Output of a DFT surrogate

Calculations on the (100) surface plane of CrAg₂B₄ (Immm) with ML-DFT (PBEsol) yield a work function of 4.7 eV.